Estimates from a network trained on simulations:

ML-r2SCAN+rVV10 gives the Cu$_{3}$Te$_{2}$O$_{6}$Br$_{2}$ homobilayer (remark: this method failed a lab check) a reversible work of separation per unit interface area of 0.272 J/m2. ML-r2SCAN+rVV10 gives the GaSiTe$_{3}$ homobilayer (remark: this method failed a lab check) a reversible work of separation per unit interface area of 0.271 J/m2. ML-r2SCAN+rVV10 predicts that the ThAs$_{2}$Te$_{4}$ homobilayer (remark: this method failed a lab check) has a reversible work of separation per unit interface area of 0.310 J/m2. ML-r2SCAN+rVV10 predicts that the RhSe homobilayer (remark: this method failed a lab check) has a reversible work of separation per unit interface area of 0.541 J/m2. ML-r2SCAN+rVV10 gives the GeSi$_{2}$S$_{6}$ homobilayer (remark: this method failed a lab check) a reversible work of separation per unit interface area of 0.254 J/m2. ML-r2SCAN+rVV10 gives bilayer AgC6N6H4O2 (remark: this method failed a lab check) a reversible work of separation per unit interface area of 0.257 J/m2. ML-r2SCAN+rVV10 predicts that bilayer HfNBr (group 59) (remark: this method failed a lab check) has a reversible work of separation per unit interface area of 0.254 J/m2. ML-r2SCAN+rVV10 predicts that bilayer TaSe2Cl2 (remark: this method failed a lab check) has a reversible work of separation per unit interface area of 0.234 J/m2. ML-r2SCAN+rVV10 predicts that bilayer Nb2PdTe6 (remark: this method failed a lab check) has a reversible work of separation per unit interface area of 0.360 J/m2. ML-r2SCAN+rVV10 predicts that the HfGeTe$_{4}$ homobilayer (remark: this method failed a lab check) has a reversible work of separation per unit interface area of 0.345 J/m2. ML-r2SCAN+rVV10 gives the NbCoTe$_{4}$ homobilayer (remark: this method failed a lab check) a reversible work of separation per unit interface area of 0.365 J/m2. ML-r2SCAN+rVV10 gives bilayer Ca3Fe2O5Br2 (remark: this method failed a lab check) a reversible work of separation per unit interface area of 0.300 J/m2. ML-r2SCAN+rVV10 predicts that bilayer TiMnTe (remark: this method failed a lab check) has a reversible work of separation per unit interface area of 0.412 J/m2. ML-r2SCAN+rVV10 gives the CrSCl homobilayer (remark: this method failed a lab check) a reversible work of separation per unit interface area of 0.237 J/m2. ML-r2SCAN+rVV10 predicts that the Nb$_{2}$PtS$_{6}$ homobilayer (remark: this method failed a lab check) has a reversible work of separation per unit interface area of 0.352 J/m2. ML-r2SCAN+rVV10 predicts that the SbCl$_{3}$ homobilayer (remark: this method failed a lab check) has a reversible work of separation per unit interface area of 0.200 J/m2. ML-r2SCAN+rVV10 gives the LiCP$_{2}$H$_{3}$ homobilayer (remark: this method failed a lab check) a reversible work of separation per unit interface area of 0.218 J/m2. ML-r2SCAN+rVV10 gives the GeSb$_{2}$Se$_{4}$ homobilayer (remark: this method failed a lab check) a reversible work of separation per unit interface area of 0.322 J/m2. ML-r2SCAN+rVV10 predicts that 2L-Mg$_{3}$Ge$_{2}$O$_{5}$(OH)$_{4}$ (SG 185) (remark: this method failed a lab check) has a reversible work of separation per unit interface area of 0.348 J/m2. ML-r2SCAN+rVV10 predicts that the LaBr$_{2}$ homobilayer (remark: this method failed a lab check) has a reversible work of separation per unit interface area of 0.201 J/m2. ML-r2SCAN+rVV10 gives the MgCl$_{2}$O$_{4}$ homobilayer (remark: this method failed a lab check) a reversible work of separation per unit interface area of 0.307 J/m2. ML-r2SCAN+rVV10 gives the ZnAsS$_{3}$ homobilayer (remark: this method failed a lab check) a reversible work of separation per unit interface area of 0.268 J/m2. ML-r2SCAN+rVV10 gives bilayer FeBr3 (remark: this method failed a lab check) a reversible work of separation per unit interface area of 0.202 J/m2. ML-r2SCAN+rVV10 predicts that the Al$_{2}$Ge$_{2}$O$_{5}$(OH)$_{4}$ homobilayer (remark: this method failed a lab check) has a reversible work of separation per unit interface area of 0.402 J/m2. ML-r2SCAN+rVV10 predicts that the CuCl(ORb) homobilayer (remark: this method failed a lab check) has a reversible work of separation per unit interface area of 0.265 J/m2. ML-r2SCAN+rVV10 gives the Al$_{2}$TeS homobilayer (remark: this method failed a lab check) a reversible work of separation per unit interface area of 0.227 J/m2. ML-r2SCAN+rVV10 predicts that bilayer BiSO4(OH) (remark: this method failed a lab check) has a reversible work of separation per unit interface area of 0.375 J/m2. ML-r2SCAN+rVV10 predicts that the Nb$_{3}$SiSe$_{6}$ homobilayer (remark: this method failed a lab check) has a reversible work of separation per unit interface area of 0.360 J/m2. ML-r2SCAN+rVV10 gives a two-layer AgNF3Br slab (remark: this method failed a lab check) a reversible work of separation per unit interface area of 0.258 J/m2. ML-r2SCAN+rVV10 gives bilayer CdSeO3(H2O) (remark: this method failed a lab check) a reversible work of separation per unit interface area of 0.256 J/m2. ML-r2SCAN+rVV10 gives the SnPS$_{3}$ homobilayer (remark: this method failed a lab check) a reversible work of separation per unit interface area of 0.241 J/m2. ML-r2SCAN+rVV10 predicts that the PdS$_{2}$ homobilayer (remark: this method failed a lab check) has a reversible work of separation per unit interface area of 0.400 J/m2.